{"formula": "Mn2Ru3Ga3", "sg": "Pmmm", "case": "(001) surface", "xc": "ML-RPBE", "H adsorption energy (RPBE) [eV]": -0.24}
{"formula": "Zn4Al5(001)", "sg": "#139", "xc": "ML-RPBE", "C adsorption energy (RPBE) [eV]": 3.37}